According to ML-HSE, Sn4Se3S4O (space group P21/c) has a linear birefringence of 0.348.

At the ML-r²SCAN level, orthorhombic Rh$_{12}$Ni$_{5}$Sn (space group #71) shows an electronic DOS at the Fermi energy of 1.12 per eV per atom.

According to ML-r²SCAN, cubic TiSrMoRu (space group #216) has a C$_{abs}$/V of a small sphere in water (400–700 nm) of 12.1 μm²/μm³.

At the ML-r2SCAN with HSE06 band edges level, the BAs (001)/LuSi interface (remark: this method failed a lab check) shows a Φ$_{Bp}$ of 0.64 eV.

At the ML-r²SCAN level, monoclinic Ti$_{5}$TaC$_{6}$ (space group #12) shows a shear wave velocity of 5.67 km s⁻¹.

At the ML-r2SCAN + spin-orbit coupling level, Rb3Li2F5 (space group I4/mmm) shows a spin-splitting coefficient α for conduction electrons of 0.0000 eV Å.

At the ML-HSE level, tetragonal Hg$_{2}$Cd$_{2}$ZnS$_{5}$ (space group #119) shows a predicted electronic band gap E$_{g}$ with SOC included of 1.35 eV.

At the ML-r²SCAN level, Ca2Ag2Al (space group Immm) shows an imaginary part of the dielectric constant due to interband transitions at 0.75 eV of 49.1.

According to ML-r²SCAN, trigonal BaCa$_{3}$Zn$_{8}$ (space group #156) has an average volume per atom of 21.0 Å³ per atom.

According to ML-r²SCAN, orthorhombic CaZn$_{3}$Cu$_{2}$Pd$_{13}$ (space group #44) has a cohesion energy of 3.88 eV per atom.

At the ML-r2SCAN with HSE06 band edges level, the ZnS (110)/HfIr$_{3}$ interface (remark: this method failed a lab check) shows a Φ$_{Bp}$ of 2.09 eV.

According to ML-HSE, Sr6Gd3Co3C3O10 (space group C2) has a linear birefringence of 0.265.

According to ML-r²SCAN, orthorhombic La$_{2}$Ni$_{2}$ZnGa$_{3}$ (space group #65) has an imaginary part of the dielectric constant due to interband transitions at 2 eV of 15.2.

At the ML-r2SCAN+rVV10 level, AlInP$_{2}$ (100) [P$\bar{4}$m2] [zincblende (110)] on top of Ca$_{4}$As$_{2}$O (001) [I4/mmm] shows a potential step due to the interface dipole of 1.65 eV.

At the ML-r²SCAN level, SrMnZrP3 (space group P21/m) shows a C$_{13}$ of 37 GPa.

At the ML-r2SCAN+rVV10 level, tetragonal KNaS$_{2}$ (space group #113) shows a total magnetic moment per atom of 0.000 Bohr magnetons per atom.